| compound | symmetry | system | method | formation enthalpy [eV] |
|---|---|---|---|---|
| HfInPd | P-62m | neutral In vacancy, In-rich | ML-r2SCAN meta-GGA | 1.86 |
| V2C | Pbcn, orthorhombic | neutral carbon vacancy defect (Va_C), C-rich conditions | ML-r2SCAN meta-GGA | 2.80 |
| Zn2BeS3 | Cc, monoclinic | neutral beryllium vacancy defect (Vac_Be), Be-rich conditions | ML-r2SCAN+rVV10 | 5.10 |
| SrAcGaSn10Ge | R3m, rhombohedral | neutral gallium vacancy defect (Vac_Ga), Ga-rich conditions | ML-r2SCAN meta-GGA | 1.05 |